Learned estimates of DFT results for known or invented materials:

ML-r²SCAN+rVV10 run on ZrF4·3H2O (1 0 1) (P-1, no. 2) finished: VBM depth below vacuum = 8.57 eV
ML-r²SCAN+rVV10 with HSE06 band edges run on potassium magnesium hydride (100) (Pm-3m) covered by RbHgF3(100) (Pm-3m) finished: valence band step from KMgH3 to RbHgF3 = -0.71 eV
ML-r²SCAN run on AuFe4IrTi2Zr (I4mm, no. 107) finished: bulk elastic modulus = 155 GPa
ML-r²SCAN+rVV10 with HSE06 band edges run on rubidium sulfide (110) (Fm-3m) covered by calcium cyanamide (01-12) (R-3m) finished: valence band step from Rb2S to CaCN2 = -0.53 eV
ML-r²SCAN+rVV10 run on W0.67Hf0.21Zr0.12O2.67 glass (remark: a learned potential made the glass) finished: formation energy = -2.63 eV atom⁻¹
ML-DD-RSH-CAM run on AlNaPt2S4 (Pca21, no. 29), S_Pt center (remark: further charges may be stable) finished: E(0/-1) - E_VBM = 1.68 eV
an ML model of the study of adsorption in HSE06 (starting from r²SCAN's structures) run on Dy3ThAg4B20 (Pnma), (011) surface finished: O adsorption energy (HSE06) = -1.80 eV
ML-r²SCAN run on Al8Ge6Mn8Ti (P2, no. 3) finished: bulk elastic modulus = 93 GPa
ML-r²SCAN+rVV10 with HSE06 band edges run on NbRh3(100) (Pm-3m) deposited on barium triselenide (100) (P-421m) (remark: this method failed a lab check) finished: electron injection barrier = 1.29 eV
ML-r²SCAN+D3 run on S25Se62Sn13 glass (remark: a learned potential made the glass) finished: predicted band gap Eg excluding band-tail states = 1.56 eV
ML-r²SCAN run on CrFe3Mg2 (P63/mmc, no. 194), V_Mg (q = 0) center, Mg-rich finished: E_f = 2.08 eV
an ML model of the study of a defect (r²SCAN, against HSE06's band edges) run on ordered In1.75Ga0.25O3 (C2/c, no. 15), H_i center (remark: further charges may be stable) finished: energy of formation of the defect with the Fermi energy at the gap centre, in the growth limit that favours it = -0.50 eV